Rough figures, taken from calculations and perturbed at random.

The predicted association energy (positive means attraction) for neutral pair from neutral constituents for an O_i-Ge_Si pair in 4H-SiC, using approximate HSE06, is 0.58 eV.
Note on a Li_i-As_N pair in GaN: association energy (positive means attraction) for neutral pair from neutral constituents with approximate HSE06 is about 1.24 eV.
Approximate HSE06 puts the association energy (positive means attraction) for neutral pair from neutral constituents for a N_O-F_O pair in zircon (ZrSiO4) at 3.78 eV.
As for an Al_Si-Al_Si pair in sinoite (Si2N2O), the association energy (positive means attraction) for neutral pair from neutral constituents with approximate HSE06 comes out at about 0.05 eV.
